Approximate values: calculated results with some random noise added.

With approximate r²SCAN+rVV10 with HSE06 band edges, the CBM of CdSnAs2 relative to Ga2Te5 for I-42d CdSnAs2(100) on I4/m Ga2Te5(121) is -1.1 eV.
Approximate r2SCAN | S substituting for Ge or Si at the interface between Si0.5Ge0.5 and the Ge(001) substrate (0.78 x 10^14 cm^-2) (remark: the alloy is an ordered stand-in) | segregation energy relative to bulk germanium | -0.13 eV
Based on approximate r²SCAN (Ansatz, on a learned potential's structure, mesh ang: 32), the grain boundary segregation energy per defect for a Σ5(310) Cu grain boundary with O at interstitial site 1 and S at the loose substitutional site is estimated at -1.3 eV.
The approximate r²SCAN+rVV10 with HSE06 band edges prediction for the CBM of AlGaAs2 relative to NdN of P-4m2 AlGaAs2(001) [zincblende (100)] on Fm-3m NdN(100) (remark: 4f levels left out) is about 1.5 eV.
